Estimated by a model fitted to DFT

MoS2 [P63/mmc], interstitial H, q = -1, bulk 2H / estimated HSE06 / migration enthalpy: 0.72 eV
polar orthorhombic HfO2, diffusing C interstitials in charge state +2 / ML-HSE06 / rate-limiting migration barrier: 1.49 eV